Ba-Cd-Tl compound BaCdTl₃ (space group I4mm) by ML-r²SCAN → states at Fermi level with spin-orbit coupling 0.37 per eV per atom